ZnₓMg₁₋ₓSe (x = 0.875)/ZnₓMg₁₋ₓS (x = 0.0625) heterojunction (substrate: Si₀.₂₅Ge₀.₇₅(001))
functional: ML-HSE06 with spin–orbit coupling
remark: this method failed a lab check
conduction band offset (second layer relative to the first layer): 0.50 eV

Al0.9375Ga0.0625Sb/Al0.25Ga0.75As0.25Sb0.75 on InAs(001)
functional: ML-HSE06 with spin–orbit coupling
remark: this method failed a lab check
conduction band offset (second layer relative to the first layer): -0.45 eV

In₀.₃₇₅Al₀.₆₂₅As₀.₈₇₅Sb₀.₁₂₅/InAs heterojunction (substrate: Ge(110))
functional: ML-HSE06 with spin–orbit coupling
remark: this method failed a lab check
conduction band offset (second layer relative to the first layer): -0.64 eV

In0.5625Al0.4375As0.1875P0.75Sb0.0625/Si0.25Ge0.625Sn0.125 on Ge(110)
functional: ML-HSE06 with spin–orbit coupling
remark: this method failed a lab check
conduction band offset (second layer relative to the first layer): -0.20 eV

AlₓGa₁₋ₓN (x = 0.875)/Mg₀.₂₅Cd₀.₁₂₅Zn₀.₆₂₅O heterojunction (substrate: In₀.₂₅Ga₀.₇₅N(0001))
functional: ML-HSE06 with spin–orbit coupling
remark: this method failed a lab check
conduction band offset (second layer relative to the first layer): -1.28 eV

GaAs₁₋ₓPₓ (x = 0.125)/AlₓGa₁₋ₓAs (x = 0.875) heterojunction (substrate: In₀.₃₇₅Al₀.₆₂₅As(001))
functional: ML-HSE06 with spin–orbit coupling
remark: this method failed a lab check
conduction band offset (second layer relative to the first layer): 0.28 eV

InₓAl₁₋ₓP (x = 0.75)/GaAs₁₋ₓSbₓ (x = 0.375) heterojunction (substrate: In₀.₆₂₅Al₀.₃₇₅As(001))
functional: ML-HSE06 with spin–orbit coupling
remark: this method failed a lab check
conduction band offset (second layer relative to the first layer): -0.30 eV

InₓGa₁₋ₓAs (x = 0.4375)/AlAs₁₋ₓPₓ (x = 0.125) heterojunction (substrate: In₀.₃₇₅Ga₀.₆₂₅As(001))
functional: ML-HSE06 with spin–orbit coupling
remark: this method failed a lab check
conduction band offset (second layer relative to the first layer): 0.48 eV

In₀.₀₆₂₅Ga₀.₉₃₇₅P₀.₇₅Sb₀.₂₅/InP heterojunction (substrate: AlAs₀.₅₆₂₅P₀.₄₃₇₅(110))
functional: ML-HSE06 with spin–orbit coupling
remark: this method failed a lab check
conduction band offset (second layer relative to the first layer): -0.46 eV

InₓGa₁₋ₓAs (x = 0.5)/InₓGa₁₋ₓP (x = 0.9375) heterojunction (substrate: InP(110))
functional: ML-HSE06 with spin–orbit coupling
remark: this method failed a lab check
conduction band offset (second layer relative to the first layer): 0.27 eV

In₀.₀₆₂₅Al₀.₁₈₇₅Ga₀.₇₅N/InₓGa₁₋ₓN (x = 0.125) heterojunction (substrate: In₀.₃₁₂₅Al₀.₆₈₇₅N(0001))
functional: ML-HSE06 with spin–orbit coupling
remark: this method failed a lab check
conduction band offset (second layer relative to the first layer): -0.34 eV

Si₁₋ₓGeₓ (x = 0.5625)/Si₀.₈₇₅Ge₀.₀₆₂₅Sn₀.₀₆₂₅ heterojunction (substrate: GaAs(001))
functional: ML-HSE06 with spin–orbit coupling
remark: this method failed a lab check
conduction band offset (second layer relative to the first layer): -0.30 eV

In0.75Ga0.25As/InP on ZnTe(001)
functional: ML-HSE06 with spin–orbit coupling
remark: this method failed a lab check
conduction band offset (second layer relative to the first layer): 0.47 eV

GaAs0.75Sb0.25/AlAs on GaAs(110)
functional: ML-HSE06 with spin–orbit coupling
remark: this method failed a lab check
conduction band offset (second layer relative to the first layer): -0.01 eV

In0.25Al0.5625Ga0.1875As/In0.125Al0.1875Ga0.6875As on Zn0.125Mg0.875S(110)
functional: ML-HSE06 with spin–orbit coupling
remark: this method failed a lab check
conduction band offset (second layer relative to the first layer): -0.07 eV

AlP/GaAs₁₋ₓPₓ (x = 0.875) heterojunction (substrate: GaAs₀.₅P₀.₅(001))
functional: ML-HSE06 with spin–orbit coupling
remark: this method failed a lab check
conduction band offset (second layer relative to the first layer): 0.51 eV

In₀.₅₆₂₅Al₀.₀₆₂₅Ga₀.₃₇₅P/AlAs heterojunction (substrate: InP(001))
functional: ML-HSE06 with spin–orbit coupling
remark: this method failed a lab check
conduction band offset (second layer relative to the first layer): 0.12 eV

AlAs₁₋ₓSbₓ (x = 0.75)/Hg₀.₄₃₇₅Cd₀.₁₂₅Mg₀.₄₃₇₅Se heterojunction (substrate: AlP(001))
functional: ML-HSE06 with spin–orbit coupling
remark: this method failed a lab check
conduction band offset (second layer relative to the first layer): -0.45 eV

GaAs/Al₀.₈₇₅Ga₀.₁₂₅As₀.₃₁₂₅Sb₀.₆₈₇₅ heterojunction (substrate: GaAs(110))
functional: ML-HSE06 with spin–orbit coupling
remark: this method failed a lab check
conduction band offset (second layer relative to the first layer): -0.12 eV

In₀.₀₆₂₅Al₀.₄₃₇₅Ga₀.₅N/InₓGa₁₋ₓN (x = 0.125) heterojunction (substrate: AlN(0001))
functional: ML-HSE06 with spin–orbit coupling
remark: this method failed a lab check
conduction band offset (second layer relative to the first layer): -0.67 eV

In₀.₃₁₂₅Ga₀.₆₈₇₅As₀.₇₅Sb₀.₂₅/GaSb heterojunction (substrate: InP(001))
functional: ML-HSE06 with spin–orbit coupling
remark: this method failed a lab check
conduction band offset (second layer relative to the first layer): 0.73 eV

In₀.₃₁₂₅Al₀.₂₅Ga₀.₄₃₇₅As/InₓAl₁₋ₓP (x = 0.5625) heterojunction (substrate: InP(001))
functional: ML-HSE06 with spin–orbit coupling
remark: this method failed a lab check
conduction band offset (second layer relative to the first layer): 0.37 eV

AlAs/Al0.6875Ga0.3125As0.5625P0.4375 on GaAs(001)
functional: ML-HSE06 with spin–orbit coupling
remark: this method failed a lab check
conduction band offset (second layer relative to the first layer): -0.04 eV

In₀.₅Al₀.₁₈₇₅Ga₀.₃₁₂₅As/CdS₁₋ₓSeₓ (x = 0.5625) heterojunction (substrate: In₀.₅₆₂₅Ga₀.₄₃₇₅As(001))
functional: ML-HSE06 with spin–orbit coupling
remark: this method failed a lab check
conduction band offset (second layer relative to the first layer): -0.20 eV

InₓGa₁₋ₓP (x = 0.4375)/In₀.₃₇₅Al₀.₀₆₂₅Ga₀.₅₆₂₅P heterojunction (substrate: ZnS₀.₂₅Se₀.₇₅(001))
functional: ML-HSE06 with spin–orbit coupling
remark: this method failed a lab check
conduction band offset (second layer relative to the first layer): 0.08 eV

AlₓGa₁₋ₓN (x = 0.0625)/InₓGa₁₋ₓN (x = 0.1875) heterojunction (substrate: Al₀.₁₈₇₅Ga₀.₈₁₂₅N(0001))
functional: ML-HSE06 with spin–orbit coupling
remark: this method failed a lab check
conduction band offset (second layer relative to the first layer): -0.61 eV

AlAs0.5625Sb0.4375/Al0.6875Ga0.3125As0.625P0.375 on GaAs(001)
functional: ML-HSE06 with spin–orbit coupling
remark: this method failed a lab check
conduction band offset (second layer relative to the first layer): 0.05 eV

GaP/Zn₀.₆₂₅Cd₀.₃₇₅S₀.₅₆₂₅Se₀.₄₃₇₅ heterojunction (substrate: GaAs(001))
functional: ML-HSE06 with spin–orbit coupling
remark: this method failed a lab check
conduction band offset (second layer relative to the first layer): -0.24 eV

In₀.₅Al₀.₃₁₂₅Ga₀.₁₈₇₅P/InₓAl₁₋ₓP (x = 0.5625) heterojunction (substrate: GaAs(001))
functional: ML-HSE06 with spin–orbit coupling
remark: this method failed a lab check
conduction band offset (second layer relative to the first layer): -0.04 eV

In0.5Al0.1875Ga0.3125P/In0.875Ga0.125As on InP(001)
functional: ML-HSE06 with spin–orbit coupling
remark: this method failed a lab check
conduction band offset (second layer relative to the first layer): -0.80 eV

GaAs₁₋ₓSbₓ (x = 0.125)/Zn₀.₈₁₂₅Cd₀.₁₂₅Mg₀.₀₆₂₅S₀.₁₂₅Se₀.₈₇₅ heterojunction (substrate: AlAs₀.₇₅Sb₀.₂₅(001))
functional: ML-HSE06 with spin–orbit coupling
remark: this method failed a lab check
conduction band offset (second layer relative to the first layer): 0.20 eV

InₓGa₁₋ₓAs (x = 0.25)/Al₀.₃₇₅Ga₀.₆₂₅As₀.₇₅P₀.₂₅ heterojunction (substrate: GaSb(001))
functional: ML-HSE06 with spin–orbit coupling
remark: this method failed a lab check
conduction band offset (second layer relative to the first layer): 0.51 eV